Estimated by a model fitted to DFT

When a substitutional tungsten impurity at the gallium site adjacent to a substitutional hafnium impurity at the gallium site (WGa–HfGa) in β-gallium oxide is calculated with ML-HSE06, the pairing energy ((Hf_Ga–W_Ga)^3+ from Hf_Ga^+ + W_Ga^2+, > 0 is attractive) is -0.67 eV.
We ran ML-predicted HSE06 on a substitutional silicon impurity adjacent to a substitutional copper impurity (SiGe–CuGe) in diamond-cubic germanium and found that its pairing energy (Fermi level at the conduction band minimum, > 0 is attractive) is -0.12 eV.
We ran ML-predicted HSE06 on a substitutional lithium impurity at the zirconium site adjacent to a substitutional aluminum impurity at the hafnium site (LiZr–AlHf) in HZO (Pc) (an ordered alloy) (remark: shallow levels aren't counted) and found that its (0/-) defect level below the bottom of the conduction band is 4.25 eV.
We ran surrogate HSE06 on lithium at an interstitial site adjacent to the carbon vacancy (Li_i–V_C) in 4H-silicon carbide and found that its pairing energy ((V_C–Li_i)^0 from V_C^- + Li_i^+, > 0 is attractive) is 2.36 eV.
When a substitutional fluorine impurity at the nitrogen site adjacent to a substitutional carbon impurity at the nitrogen site (FN–CN) in alpha-gallium nitride is calculated with estimated HSE06, the pairing energy (neutral pair from neutral constituents, > 0 is attractive) is 2.5 eV.
We ran surrogate HSE06 on Sn on In's site next to interstitial Cr in zinc-blende InP (F-43m) and found that its pairing energy ((Sn_In–Cr_i)^3+ from Sn_In^+ + Cr_i^2+, > 0 is attractive) is -0.69 eV.
When tungsten interstitial migration in zincblende aluminum arsenide (q = +4) is calculated with ML-predicted r2SCAN, the migration barrier is 1.77 eV.
We ran ML-predicted HSE06 on fluorine at an interstitial site adjacent to a substitutional beryllium impurity at the zinc site (F_i–Be_Zn) in zincblende zinc selenide (F-43m) and found that its pairing energy (Fermi level in the middle of the gap, > 0 is attractive) is 0.12 eV.